# Properties predicted by machine learning for possibly hypothetical materials

## a-Dy0.8Zn0.2O1.4/Si
ML-r2SCAN with hybrid band edges results
remark: a learned potential made the glass; this method failed a lab check; 4f levels left out
electron barrier: 1.2 eV

## amorphous NbGaO4 on 4H-SiC
ML-r2SCAN with hybrid band edges results
remark: a learned potential made the glass; this method failed a lab check
electron barrier: 0.0 eV

## a-Al0.7Zr0.3O1.2Hf0.3/Ge
ML-r2SCAN with hybrid band edges results
remark: a learned potential made the glass; this method failed a lab check
electron barrier: 2.4 eV

## a-Zr0.7Si0.3O1.71N0.19/InGaP2
ML-r2SCAN with hybrid band edges results
remark: a learned potential made the glass; this method failed a lab check
electron barrier: 1.7 eV

## a-La0.8Al0.2O1.29N0.14/GaN
ML-r2SCAN with hybrid band edges results
remark: a learned potential made the glass; this method failed a lab check
electron barrier: 1.5 eV

## a-HfO2/AlGaAs2
ML-r2SCAN with hybrid band edges results
remark: a learned potential made the glass; this method failed a lab check
electron barrier: 1.3 eV

## a-NTaO5/GaSb
ML-r2SCAN with hybrid band edges results
remark: a learned potential made the glass; this method failed a lab check
electron barrier: 1.1 eV

## amorphous Sc0.9Nd0.1O1.29N0.14 on monolayer MoS2
ML-r2SCAN with hybrid band edges results
remark: a learned potential made the glass; this method failed a lab check; 4f levels left out
electron barrier: 2.9 eV

## amorphous Ta0.6Er0.4O2.1 on GaN
ML-r2SCAN with hybrid band edges results
remark: a learned potential made the glass; this method failed a lab check; 4f levels left out
electron barrier: 1.6 eV

## a-B0.5Sc0.5O0.91N0.39/Ge
ML-r2SCAN with hybrid band edges results
remark: a learned potential made the glass; this method failed a lab check
electron barrier: 2.9 eV

## a-Pr0.6Zr0.4O1.03N0.44/GaN
ML-r2SCAN with hybrid band edges results
remark: a learned potential made the glass; this method failed a lab check; 4f levels left out
electron barrier: 1.0 eV

## amorphous Si0.9Y0.1N1.3 on Ga2AsSb
ML-r2SCAN with hybrid band edges results
remark: a learned potential made the glass; this method failed a lab check
electron barrier: 2.3 eV

## amorphous Y0.8Zr0.2O1.6 on GaAs
ML-r2SCAN with hybrid band edges results
remark: a learned potential made the glass; this method failed a lab check
electron barrier: 1.8 eV

## a-Al0.8Si0.2O1.6/InSb
ML-r2SCAN with hybrid band edges results
remark: a learned potential made the glass; this method failed a lab check
electron barrier: 3.8 eV

## amorphous Hf0.8Si0.2O1.45N0.36 on monolayer WSe2
ML-r2SCAN with hybrid band edges results
remark: a learned potential made the glass; this method failed a lab check
electron barrier: 1.4 eV

## a-ZrO2/Si3Ge
ML-r2SCAN with hybrid band edges results
remark: a learned potential made the glass; this method failed a lab check
electron barrier: 1.3 eV

## a-Mg0.6Sm0.4O1.2/Si
ML-r2SCAN with hybrid band edges results
remark: a learned potential made the glass; this method failed a lab check; 4f levels left out
electron barrier: 1.6 eV

## a-Ga0.9Dy0.1O1.5/InSb
ML-r2SCAN with hybrid band edges results
remark: a learned potential made the glass; this method failed a lab check; 4f levels left out
electron barrier: 1.3 eV

## a-La0.5Si0.5O1.5N0.17/InSb
ML-r2SCAN with hybrid band edges results
remark: a learned potential made the glass; this method failed a lab check
electron barrier: 3.7 eV

## a-Si0.6Zn0.4O0.97N0.42/4H-SiC
ML-r2SCAN with hybrid band edges results
remark: a learned potential made the glass; this method failed a lab check
electron barrier: 0.8 eV

## a-Ga2O3/InGaAs2
ML-r2SCAN with hybrid band edges results
remark: a learned potential made the glass; this method failed a lab check
electron barrier: 0.7 eV

## a-Ti0.7Sc0.3O1.85/Si
ML-r2SCAN with hybrid band edges results
remark: a learned potential made the glass; this method failed a lab check
electron barrier: 0.3 eV

## a-Ba0.7Al0.3O1.15/GaN
ML-r2SCAN with hybrid band edges results
remark: a learned potential made the glass; this method failed a lab check
electron barrier: 1.4 eV

## a-La0.9Ca0.1O1.45/AlGaAs2
ML-r2SCAN with hybrid band edges results
remark: a learned potential made the glass; this method failed a lab check
electron barrier: 1.2 eV

## a-Hf0.8Ga0.2O1.9/SiGe
ML-r2SCAN with hybrid band edges results
remark: a learned potential made the glass; this method failed a lab check
electron barrier: 1.8 eV

## amorphous Ti0.6Al0.4O1.31N0.33 on 4H-SiC
ML-r2SCAN with hybrid band edges results
remark: a learned potential made the glass; this method failed a lab check
electron barrier: -0.5 eV

## a-Sr0.8Ta0.2O1.8N0.2/GaN
ML-r2SCAN with hybrid band edges results
remark: a learned potential made the glass; this method failed a lab check
electron barrier: 1.7 eV

## a-P0.8Dy0.2O1.67N0.42/1L-WS2
ML-r2SCAN with hybrid band edges results
remark: a learned potential made the glass; this method failed a lab check; 4f levels left out
electron barrier: 2.8 eV

## amorphous Ti0.9La0.1O1.95 on monolayer WS2
ML-r2SCAN with hybrid band edges results
remark: a learned potential made the glass; this method failed a lab check
electron barrier: 0.3 eV

## a-BaGeO3/InP
ML-r2SCAN with hybrid band edges results
remark: a learned potential made the glass; this method failed a lab check
electron barrier: 1.9 eV

## a-PYO4/GaAs
ML-r2SCAN with hybrid band edges results
remark: a learned potential made the glass; this method failed a lab check
electron barrier: 3.3 eV

## a-P2Si2O9/GaN
ML-r2SCAN with hybrid band edges results
remark: a learned potential made the glass; this method failed a lab check
electron barrier: 4.4 eV